Rough figures, taken from calculations and perturbed at random.

Q: What is the approximate hybrid DFT (HSE06) binding energy of the complex (Te_Si (q = +1) + N_i (q = 0) → (Te_Si-N_i) (q = +1), > 0 is attractive) for Te on Si's site next to interstitial N in diamond cubic Si (Fd-3m)? A: 1.9 eV.
Method: approximate hybrid DFT (HSE06); property: binding energy of the complex (Fermi level at the conduction band minimum, > 0 is attractive); structure: an O–Hf defect pair (O_i–Hf_Ga) in β-gallia (C2/m); value: about 2.07 eV.
The approximate hybrid DFT (HSE06) number for the binding energy of the complex (P_Si (q = +1) + P_Si (q = +1) → (P_Si-P_Si) (q = +2), > 0 is attractive) of a P–P defect pair (P_Si–P_Si) in low quartz (silicon dioxide) is about -1.25 eV.
If approximate DFT (r2SCAN) is used for Sn on In's site next to Sn on In's site in InGaZnO4 (P2/m, an ordered alloy), the resulting binding energy of the complex (Sn_In (q = +1) + Sn_In (q = +1) → (Sn_In-Sn_In) (q = +2), > 0 is attractive) is -0.80 eV.
Approximate DFT (r2SCAN) predicts the binding energy of the complex (v_N (q = +1) + v_Si (q = -1) → (v_N-v_Si) (q = 0), > 0 is attractive) for a vacancy of N next to a vacancy of Si in Si2N2O (Cmc21) (remark: v_N–v_Si can rearrange into a lower defect; v_N can rearrange into a lower defect; v_Si can rearrange into a lower defect) to be 4.6 eV.
The approximate PBE0 prediction for the binding energy of the complex (Al_Ge (q = -1) + H_i (q = +1) → (Al_Ge-H_i) (q = 0), > 0 is attractive) of a H–Al defect pair (H_i–Al_Ge) in rutile germanium oxide (P4_2/mnm) is about 0.5 eV.
For reference, the approximate hybrid DFT (HSE06) binding energy of the complex (Fermi level in the middle of the gap, > 0 is attractive) for a Zr–C defect pair (Zr_Ga–C_O) in monoclinic gallia is -1.14 eV.
Entry for a Si–Ge defect pair (Si_Y–Ge_Y) in cubic yttrium(III) oxide (Ia-3): approximate DFT (r2SCAN) binding energy of the complex (Ge_Y (q = +1) + Si_Y (q = +1) → (Ge_Y-Si_Y) (q = +2), > 0 is attractive) = 0.81 eV.
Approximate DFT (r2SCAN) binding energy of the complex (Sr_La (q = -1) + v_Al (q = -3) → (Sr_La-v_Al) (q = -4), > 0 is attractive) for Sr on La's site next to a vacancy of Al in rhombohedral LaAlO3 (R-3c): about -0.32 eV.
The approximate DFT (r2SCAN) prediction for the binding energy of the complex (Ga_In (q = 0) + Ga_In (q = 0) → (Ga_In-Ga_In) (q = 0), > 0 is attractive) of a Ga–Ga defect pair (Ga_In–Ga_In) in bixbyite indium sesquioxide (Ia-3) is -0.1 eV.
When a Cd–Cd defect pair (Cd_Ga–Cd_Ga) in wurtzite gallium(III) nitride is treated with approximate hybrid DFT (HSE06), the binding energy of the complex (Fermi level at the conduction band minimum, > 0 is attractive) is -0.66 eV.
Here the binding energy of the complex (Al_Hf (q = 0) + N_O (q = +4) → (Al_Hf-N_O) (q = +4), > 0 is attractive) for a N–Al defect pair (N_O–Al_Hf) in monoclinic hafnium dioxide (remark: Al_Hf–N_O(+4) has rearranged away from the named sites) is given by approximate PBE0 as 3.13 eV.
Here the binding energy of the complex (Na_Ca (q = -1) + O_F (q = -1) → (Na_Ca-O_F) (q = -2), > 0 is attractive) for Na on Ca's site next to O on F's site in CaF2 (Fm-3m) is given by approximate PBE0 as about -1.26 eV.
Note on Ca on Al's site next to O on N's site in wurtzite AlN (P63mc): binding energy of the complex (Fermi level at the valence band maximum, > 0 is attractive) with approximate hybrid DFT (HSE06) is about 0.7 eV.
For a Na–Ag defect pair (Na_Zn–Ag_Zn) in wurtzite zinc(II) oxide (remark: a level of Na_Zn may be missing), approximate hybrid DFT (HSE06) gives the binding energy of the complex (Ag_Zn (q = +1) + Na_Zn (q = -1) → (Ag_Zn-Na_Zn) (q = 0), > 0 is attractive) as 0.8 eV.
The approximate hybrid DFT (HSE06) functional places the binding energy of the complex (Fermi level at the conduction band minimum, > 0 is attractive) for a N–In defect pair (N_Si–In_Si) in c-elemental silicon at 0.77 eV.
